Surrogate-model predictions

According to surrogate HSE06, Mo on Ga's site next to Mo on Ga's site in wurtzite GaN has a binding energy of the 0 complex of 0.63 eV.

According to ML-predicted HSE06, Sn substituting for Hf complexed with vanadium at an interstitial site in monoclinic hafnium dioxide [P21/c, #14] has a binding energy Eb for Sn_Hf^{-} + vanadium_i^{0} -> (Sn_Hf–vanadium_i)^{-} (positive = bound) of 1.02 eV.

At the estimated HSE06 level, Sn occupying one In site paired with Sn occupying one Ga site at nearest-neighbour distance in CuAu-type InGaAs2 (an ordered alloy) shows a neutral-state association energy of -0.26 eV.

At the surrogate HSE06 level, the Y_In-V_O pair in bixbyite In2O3 shows a binding energy (Fermi level at mid-gap) of -0.14 eV.

According to surrogate HSE06, Sb on Si's site next to interstitial K in silicon has a binding energy (attraction positive) for Sb_Si(+1) + K_i(+1) → Sb_Si–K_i(+2) of -0.35 eV.

According to ML-HSE06, substitutional Ca on the Si site and substitutional P on the Si site side by side in α-quartz SiO2 has a binding energy (positive if they attract) (Ca_Si(0) + P_Si(+1) → Ca_Si–P_Si(+1)) of 1.13 eV.

At the ML-estimated HSE06 level, C on N's site next to interstitial N in wurtzite AlN shows a pair binding energy for a Fermi level at the conduction band's bottom of -1.2 eV.

According to ML-HSE06, a complex of Ag in place of one La atom and Al substituting for La in hexagonal La2O3 has a complex binding energy for total charge -3 of 0.02 eV.

According to ML-predicted HSE06, the first-neighbour pair formed by As substituting for N and the Al_B substitutional defect in BN [F-43m] has a defect-pair binding energy for Al_B(0) + As_N(+2) → Al_B–As_N(+2) of 0.01 eV.

According to estimated HSE06, a complex of gold substituting for carbon and boron on the carbon site in C [Fd-3m] has a binding energy (positive if they attract) (Au_C(-2) + B_C(-1) → Au_C–B_C(-3)) of -1.64 eV.

According to surrogate HSE06, a complex of substitutional Ti on the Mo site and an interstitial vanadium atom in 2H-molybdenum disulphide has a binding energy (positive means attraction) for Ti_Mo⁻² + vanadiumᵢ⁺² ⇌ (Ti_Mo-vanadiumᵢ)⁰ of 1.98 eV.

At the estimated HSE06 level, the first-neighbour pair formed by the Y_Hf substitutional defect and one Nb atom in place of a host Si atom in HfSiO4 [I41/amd] shows a binding energy of the complex formed via Nb_Si(+1) + Y_Hf(0) → Nb_Si–Y_Hf(+1) of 0.17 eV.

According to estimated HSE06, a hafnium atom occupying an aluminum lattice site paired with a vanadium interstitial defect in rhombohedral lanthanum aluminium oxide has a binding energy (positive if they attract) (Fermi level at mid-gap) of -0.14 eV.

According to surrogate HSE06, substitutional Sb on the C sublattice next to a Be interstitial in 4H-SiC has a pair binding energy (Sb_C(+1) + Be_i(+2) → Sb_C–Be_i(+3)) of -0.62 eV.

At the estimated HSE06 level, Mo on Ga's site next to interstitial vanadium (V, which isn't a vacancy) in β-Ga2O3 [C2/m] shows a pairing energy (energy cost of separating the pair) for Mo_Ga⁰ + vanadium_i⁺² -> (Mo_Ga-vanadium_i)⁺² of 0.3 eV.

According to surrogate HSE06, O on Zr's site next to a vacancy of Si in zircon (ZrSiO4) has a binding energy (attraction positive) for O_Zr(0) + v_Si(-3) → O_Zr–v_Si(-3) of 1.67 eV.